Estimates for ideal, clean interfaces

film of ZrB12(110) on NbSe2(0001) by estimated r²SCAN+rVV10 -> ideal work of separation (W_sep) 1.62 J/m²
Pd(001)/MgCO3(10−14) stack by estimated r²SCAN+rVV10 (remark: this method failed a lab check: a work of adhesion's change between two substrates) -> separation work 0.67 J/m²
P42/mnm RuO2(101) on Pm-3m RuAl(110) by estimated r²SCAN+rVV10 -> ideal work of separation (W_sep) 3.14 J/m²
film of body-centered cubic W(100) on Be(10-11) by estimated r²SCAN+rVV10 -> ideal work of separation (W_sep) 4.45 J/m²